Approximate values from a learned model

| Crystal | Symmetry | System | Theory | Remark | Result |
|---|---|---|---|---|---|
| Hf3Zn7Al2 | R-3m | - | ML-r2SCAN meta-GGA | - | estimated band-gap energy 0.00 eV |
| Zr2ZnGa10 | I4/mmm | (101) surface | ML-r2SCAN meta-GGA | - | E_surf 0.79 J/m^2 |
| FeS | No. 129 | neutral sulfur monovacancy, S-rich growth conditions | ML-r2SCAN+rVV10 | - | formation enthalpy 3.54 eV |
| Sc4MgN3 | No. 194 | - | ML-r2SCAN meta-GGA | - | enthalpy of formation -1.63 eV atom⁻¹ |
| WTe2 | Cmcm | (110) surface | ML-r2SCAN meta-GGA | - | E_surf 0.12 J/m^2 |
| Pb(111) on CaF2(110) (fluorite structure) | - | - | ML-r2SCAN+rVV10 | this method failed a lab check | work of interfacial separation per unit area 0.33 J/m^2 |
| AgPd2Te3 | P-3m1 | (10-12) surface | ML-RPBE | - | Ead of H using RPBE 0.29 eV |
| C24H40N2Sb2 | No. 14 | - | ML-r2SCAN+rVV10 | - | effective mass of a hole (m*h) 5.5 m0 |
| ScPtGa2 | Pnma | - | ML-r2SCAN meta-GGA | - | plasma frequency 2.97 eV |
| Cu5AlSi2Se8 | No. 1 | (010)-oriented surface | ML-r2SCAN meta-GGA | - | E_surf 0.34 J/m^2 |
| Rb12Al3InBi8 | No. 72 | - | ML-r2SCAN+rVV10 | - | average electron effective mass 0.178 m0 |
| YTiSbO6 | No. 15 | - | ML-r2SCAN meta-GGA | - | bulk modulus B0 152 GPa |
| HfNbSe2FeZn | No. 12 | - | ML-r2SCAN meta-GGA | - | estimated band-gap energy 0.00 eV |
| amorphous Mg56Al28Ti16 oxide | - | - | ML-HSE06 hybrid DFT | a learned potential made the glass | estimated gap with tail states 4.61 eV |
| Fm-3m CaTe(100) on Pmc21 AlGaN2(110) [wurtzite (10-10)], fit 2 | - | - | ML-r2SCAN+rVV10 with HSE06 band edges | - | valence band offset of CaTe with respect to AlGaN2 1.85 eV |
| amorphous SiO2/HfO2 with a mixed-oxide dipole layer (75% Ge, 25% Tl) | - | - | ML-r2SCAN meta-GGA | a learned potential made the glass; this method failed a lab check; the HfO2 is largely crystalline | Vth shift -0.508 V |